Compound & Space group & System & Functional & Remark & Result \\
\hline
(0 0 1)-oriented Be8Mg2C5 surface & I4/mmm, No. 139 & - & ML-DFT (r2SCAN) & - & ionization potential 2.31 eV \\
zirconium silicon scandium niobium oxide glass (Si/(Zr+Si+Sc+Nb) = 0.27, Sc/(Zr+Si+Sc+Nb) = 0.16, Nb/(Zr+Si+Sc+Nb) = 0.12) & - & - & ML-r2SCAN+rVV10 & a learned potential made the glass & formation energy -3.36 eV/atom \\
K4U2FeS10 & Cmmm & - & ML-r2SCAN+rVV10 & - & energy of formation -1.29 eV per atom \\
C10H13NO2S & P-1, No. 2 & - & ML-r2SCAN+rVV10 & - & mean electron mass 5.9 electron masses \\
cubic SiC2N4(100)/hexagonal SrIn2P2(0001) heterointerface & - & - & ML-r2SCAN+rVV10 with HSE06 band edges & - & valence offset (film less substrate) -2.41 eV \\
LaBa3O4 & R-3m, No. 166 & - & ML-DFT (r2SCAN) & - & estimated band gap 0.00 eV \\
Ni2O5P & Pnma, No. 62 & - & ML-r2SCAN+U & - & estimated band gap 0.07 eV \\
PbSnO3/Y0.5Bi0.5Al0.25Sc0.75O3 on La0.5Y0.5Al0.5Lu0.5O3(001) & - & - & an ML model of a dielectric-dependent hybrid+SOC & this method failed a lab check & electron barrier from the first layer into the second 1.36 eV \\
Ti5NbSn3 & P63/mcm & - & ML-DFT (r2SCAN) & - & energy of formation -0.39 eV per atom \\
La2SrO4 & C2/c, No. 15 & - & ML-r2SCAN+rVV10 & - & bulk modulus 101 GPa \\
(0 1 0)-oriented MoNi2O5 surface & Ccc2, No. 37 & from the bulk band edges & ML-DFT (r2SCAN) & - & ionization potential 6.98 eV \\
InHfSbO6 & P-31c & - & ML-DFT (r2SCAN) & - & mean lattice thermal conductivity with one isotope of each element at 300 K by the Boltzmann equation in r2SCAN 10.5 W/(m K) \\
HgSb2 & Cmcm, No. 63 & - & ML-r2SCAN+rVV10 & - & energy of formation 0.10 eV per atom \\
(1 1 0)-oriented W2LuKO8 surface & C2/c, No. 15 & - & ML-DFT (r2SCAN) & - & ionization potential 6.98 eV \\
Ta7TiN12 & Pm, No. 6 & - & ML-r2SCAN, quasi-harmonic to first order & - & mean linear thermal expansion at 300 K by r2SCAN 6.0 10⁻⁶/K \\
β-Ga2O3/β-(AlxGa1−x)2O3 (x = 0.75) heterostructure, (010) orientation, at the in-plane lattice constant of β-Ga2O3 & - & - & an ML model of a dielectric-dependent hybrid+SOC & this method failed a lab check & electron barrier from the first layer into the second 1.46 eV \\
NpMg2Sr2N5 & C2/m, No. 12 & - & ML-DFT (r2SCAN) & - & mean electron mass 10.9 electron masses \\
melt-quenched amorphous Al0.87Ga0.13O1.5 & - & - & ML-r2SCAN+rVV10 & a learned potential made the glass & Young's modulus 158 GPa \\
Ca5Hf5Mn2Si2Bi2 & I4/mcm, No. 140 & - & ML-DFT (r2SCAN) & - & plasma frequency 1.73 eV \\
Hf2ZrAg3CF10 & I-43m & - & ML-DFT (r2SCAN) & - & bulk modulus 95 GPa \\
Ag2SiTe2S & Cmc21 & (100) surface, from the bulk band edges & ML-hybrid DFT (HSE06) & - & ionization potential 5.29 eV \\
Pb2Fe(CN)6 & P-3 & - & ML-r2SCAN+rVV10 & - & bulk modulus 30.4 GPa \\
RbY2InSe4 & P-6m2 & (11-22) surface & ML-r2SCAN+rVV10 & - & ionization potential 4.25 eV \\
Mg22Y6Li & R3m, No. 160 & - & ML-DFT (r2SCAN) & - & plasma frequency 2.78 eV \\